Properties predicted by machine learning for possibly hypothetical materials

Task: estimate the ML-r2SCAN+rVV10 result for At₃H₆Pb₁₀I₅ (P2₁2₁2₁).
Answer: elastic modulus c44 9.3 GPa

Task: estimate the ML-DFT-r2SCAN result for Rh₂Ni₂LaC (P4/mmm).
Answer: elastic modulus c44 61.6 GPa

Task: estimate the ML-DFT-r2SCAN result for Ru₆Sn₅NiTi₈C₂ (R3m).
Answer: elastic modulus c44 77.9 GPa

Task: estimate the ML-DFT-r2SCAN result for ScNiAl4 (Pmma).
Answer: elastic modulus c44 73.1 GPa

Q: What does ML-DFT-r2SCAN give for cubic Laves phase Ni₂Gd?
A: The elastic modulus c44 is 60.2 GPa.

Task: estimate the ML-r2SCAN+U result for Sr4Cu2AsIrO12 (P4/n).
Answer: elastic modulus c44 58.3 GPa

Q: What does ML-DFT-r2SCAN give for Ni₂CoV (I4̄m2)?
A: The elastic modulus c44 is 151.7 GPa.

Q: What does ML-DFT-r2SCAN give for Ru₄Ti₅ (P3̄m1)?
A: The elastic modulus c44 is 94.3 GPa.

Q: What does ML-r2SCAN+rVV10 and r2SCAN give for SnCdCuGeSiAs₅ (P1)?
A: The elastic modulus c44 is 41.3 GPa.

Q: What does ML-DFT-r2SCAN give for Ag₂NiZr (I4/mmm)?
A: The elastic modulus c44 is 58.4 GPa.

Task: estimate the ML-DFT-r2SCAN result for Hg₄Pr (Cmme).
Answer: elastic modulus c44 14.9 GPa

Task: estimate the ML-DFT-r2SCAN result for CuPd₆U (P4/mmm).
Answer: elastic modulus c44 67.7 GPa

Q: What does ML-DFT-r2SCAN give for Dy6Sn8BiPd10 (Immm)?
A: The elastic modulus c44 is 38.4 GPa.

Task: estimate the ML-r2SCAN+rVV10 result for Sr2C (P-3m1).
Answer: elastic modulus c44 0.8 GPa

Task: estimate the ML-DFT-r2SCAN result for Zn₂Cu₄Ba₃ (C2/m).
Answer: elastic modulus c44 14.1 GPa

Q: What does ML-DFT-r2SCAN give for SnPd₅As (P4/mmm)?
A: The elastic modulus c44 is 46.9 GPa.

Q: What does ML-DFT-r2SCAN give for Hf₅Co₃Si₃Ni₄Ir₂ (I4̄m2)?
A: The elastic modulus c44 is 104.8 GPa.

Task: estimate the ML-DFT-r2SCAN result for Ba2Mg3Ag2 (C2/m).
Answer: elastic modulus c44 18.7 GPa

Task: estimate the ML-DFT-r2SCAN result for Ta₆Al₄Sr₃ (P3̄m1).
Answer: elastic modulus c44 28.1 GPa

Task: estimate the ML-r2SCAN+rVV10 result for C8H16Au2N8Mg (P31).
Answer: elastic modulus c44 6.4 GPa

Q: What does ML-DFT-r2SCAN give for ZnInZr₄ (I422)?
A: The elastic modulus c44 is 59.7 GPa.

Q: What does ML-DFT-r2SCAN give for Li₅LaF₈ (I4̄m2)?
A: The elastic modulus c44 is 23.1 GPa.

Task: estimate the ML-DFT-r2SCAN result for GaHg₃Sr₂ (P6₃/mmc).
Answer: elastic modulus c44 21.7 GPa

Q: What does ML-DFT-r2SCAN give for Li3Y3ZrSe8 (R-3m)?
A: The elastic modulus c44 is 19.0 GPa.

Task: estimate the ML-r2SCAN+rVV10 result for Ac₈As₅S₃ (R3̄m).
Answer: elastic modulus c44 57.8 GPa

Task: estimate the ML-DFT-r2SCAN result for MnCr₂Mo₃B₄ (Amm2).
Answer: elastic modulus c44 211.7 GPa

Task: estimate the ML-DFT-r2SCAN result for GdHf3NbIn2Au2 (Cmmm).
Answer: elastic modulus c44 56.7 GPa

Task: estimate the ML-DFT-r2SCAN result for CuBa₂ (Pnma).
Answer: elastic modulus c44 6.0 GPa

Task: estimate the ML-DFT-r2SCAN result for AlTlSr₂S₅ (Cmc2₁).
Answer: elastic modulus c44 16.9 GPa

Q: What does ML-DFT-r2SCAN give for HfY₂O₅ (Pnma)?
A: The elastic modulus c44 is 86.9 GPa.

Q: What does ML-DFT-r2SCAN give for Ga₅Zn₃Sm₂ (Ibam)?
A: The elastic modulus c44 is 56.3 GPa.

Task: estimate the ML-DFT-r2SCAN result for IrNi₂Sc₃Si₃ (P6̄2m).
Answer: elastic modulus c44 107.0 GPa